ML-RPBE predicts that the (10-10) face of Ce1 Ir1 Si2 (P-62c, hexagonal) has a N adsorption energy (RPBE) of -1.4 eV. an ML model of the study of adsorption in HSE06+D4 (starting from r²SCAN+rVV10's structures) gives the (111) face of Ga1 Sb1 Se8 Zn4 (P-4, tetragonal) a HSE06-D4 Ead of S of 0.2 eV. an ML model of the study of adsorption in HSE06 (starting from r²SCAN's structures) gives the (111) surface of NiBeP (F-43m) an energy of adsorption of OH from the Heyd–Scuseria–Ernzerhof (HSE06) functional of -0.7 eV. ML-RPBE gives the (001) face of As3 Dy4 In7 Pb1 Zn1 (P2/m, monoclinic) a N adsorption energy (RPBE) of 0.6 eV. ML-RPBE gives the (114) face of As2 Ni2 Sr1 (I4/mmm, tetragonal) a DFT-RPBE COOH adsorption energy of -0.8 eV. an ML model of the study of adsorption in HSE06+D4 (starting from r²SCAN's structures) gives the (0001) face of Ge3 O9 Y2 (P6_3/m, hexagonal) a HSE06-D4 Ead of H of 0.4 eV. ML-r²SCAN predicts that the (111) face of Al1 Cu7 (Fm-3m, cubic) has an adsorption energy of NH3 calculated with the r²SCAN functional of -0.8 eV. an ML model of the study of adsorption in HSE06+D4 (starting from r²SCAN's structures) gives the (0001) surface of BaAl3 (P63/mmc) a HSE06-D4 Ead of H of -0.5 eV.